monoclinic Al₂SiSb₂C in No. 12 by ML-DFT (r2SCAN) → intrinsic resistivity at 300 K 41.1 μΩ cm
tetragonal Hf₃TiNbBeAu₉ in No. 123 by ML-DFT (r2SCAN) → intrinsic resistivity at 300 K 32.8 μΩ cm
hexagonal YSc₅Ga₃Te₄Rh₂ in No. 193 by ML-DFT (r2SCAN) → intrinsic resistivity at 300 K 93 μΩ cm
Ho3Ni4B4C3 in I4/mmm by ML-DFT (r2SCAN) → intrinsic resistivity at 300 K 31.8 μΩ cm
orthorhombic CeCo₂Cu₆O₁₃ in No. 65 by ML-DFT-PBEsol → intrinsic resistivity at 300 K 47 μΩ cm
rhombohedral Ga₂Cu₃Zn in No. 166 by ML-DFT (r2SCAN) → intrinsic resistivity at 300 K 8.1 μΩ cm
La3CdO2 in Immm by ML-DFT (r2SCAN) → intrinsic resistivity at 300 K 58 μΩ cm
orthorhombic Ir₅In₃ in No. 65 by ML-DFT (r2SCAN) → intrinsic resistivity at 300 K 35.2 μΩ cm
Ti7MoN8 in P4/mmm by ML-DFT (r2SCAN) → intrinsic resistivity at 300 K 35.0 μΩ cm
monoclinic Zr₂RuSi in No. 11 by ML-DFT-PBEsol → intrinsic resistivity at 300 K 64 μΩ cm
BaPdGe in P213 by ML-PBEsol+SOC → intrinsic resistivity at 300 K 51 μΩ cm
DyScRhLi in F-43m by ML-DFT (r2SCAN) → intrinsic resistivity at 300 K 24.4 μΩ cm
tetragonal Sr₄Mg₃Al₃Ag₃Ge₈ in No. 123 by ML-DFT (r2SCAN) → intrinsic resistivity at 300 K 33.8 μΩ cm
tetragonal La₂Ni₄P₃ in No. 119 by ML-DFT (r2SCAN) → intrinsic resistivity at 300 K 80 μΩ cm
tetragonal Pt₃SiRh₄ in No. 123 by ML-DFT (r2SCAN) → intrinsic resistivity at 300 K 18.8 μΩ cm
tetragonal Y₃Zr₆Mn₃P₂N₁₅ in No. 139 by ML-DFT-PBEsol → intrinsic resistivity at 300 K 64 μΩ cm
Ti3Re2Cd in P4/mmm by ML-DFT (r2SCAN) → intrinsic resistivity at 300 K 18.8 μΩ cm
tetragonal LiCu₂Ga₄ in No. 123 by ML-DFT-PBEsol → intrinsic resistivity at 300 K 7.7 μΩ cm
tetragonal Ge₈C in No. 139 by ML-DFT-PBEsol → intrinsic resistivity at 300 K 33.4 μΩ cm
tetragonal CrZr₂O₄ in No. 129 by ML-DFT-PBEsol → intrinsic resistivity at 300 K 51 μΩ cm
tetragonal Ho₃Hf₄ZnPt₂Rh in No. 97 by ML-DFT (r2SCAN) → intrinsic resistivity at 300 K 112 μΩ cm
rhombohedral Cu₅Ga in No. 155 by ML-PBEsol+SOC → intrinsic resistivity at 300 K 5.0 μΩ cm
tetragonal LaSiAs in No. 109 by ML-PBEsol+SOC → intrinsic resistivity at 300 K 50 μΩ cm
SrLaCo2B4Ir2 in C2/m by ML-DFT-PBEsol → intrinsic resistivity at 300 K 37.2 μΩ cm
triclinic Ba₃Be₃₉Si₅Sn₄ in No. 1 by ML-DFT (r2SCAN) → intrinsic resistivity at 300 K 37.2 μΩ cm
hexagonal SrRh₃B₂ in No. 191 by ML-DFT (r2SCAN) → intrinsic resistivity at 300 K 11.2 μΩ cm
tetragonal Sc₂NiIr in No. 99 by ML-DFT (r2SCAN) → intrinsic resistivity at 300 K 10.3 μΩ cm
orthorhombic ScMgAuSn in No. 47 by ML-DFT (r2SCAN) → intrinsic resistivity at 300 K 16.7 μΩ cm
orthorhombic SrGa₂ in No. 74 by ML-PBEsol+SOC → intrinsic resistivity at 300 K 32.6 μΩ cm
rhombohedral Al₆Zn₂Ag₂B₃Ir₄ in No. 160 by ML-DFT (r2SCAN) → intrinsic resistivity at 300 K 24.1 μΩ cm
orthorhombic La₃Zn₄Si₃Ni₁₃ in No. 62 by ML-DFT (r2SCAN) → intrinsic resistivity at 300 K 64 μΩ cm
VAl12 in Im-3 by ML-DFT (r2SCAN) → intrinsic resistivity at 300 K 22.3 μΩ cm